Estimated by a model fitted to DFT

[ML-HSE06] silicon, Pd on Si's site next to interstitial Cr: energy released by the reaction Pd_Si(0) + Cr_i(+1) → Pd_Si–Cr_i(+1) = 0.86 eV
[surrogate HSE06] rock-salt MgO, Sc on Mg's site next to Zr on Mg's site: energy released by the reaction Sc_Mg(0) + Zr_Mg(0) + e⁻ → Sc_Mg–Zr_Mg(-1) = 0.71 eV